Predictions of a model fitted to DFT (not simulated directly)

ML-r2SCAN with hybrid band edges run on amorphous B1O1.09N0.27 on InAlAs2 (remark: a learned potential made the glass; this method failed a lab check) finished: electron barrier = 3.63 eV
ML-DFT (r2SCAN) run on TmPdGe (space group Imm2) finished: plasma frequency = 3.16 eV
ML-DFT (r2SCAN) run on a-Ni–Au–P (50 at.% Ni, 25 at.% Au and 25 at.% P) (remark: a learned potential made the glass) finished: density = 10.87 g/cm³
ML-r2SCANh run on LuTi8Nb8Sb7O48 (space group P1) finished: estimated band gap = 3.33 eV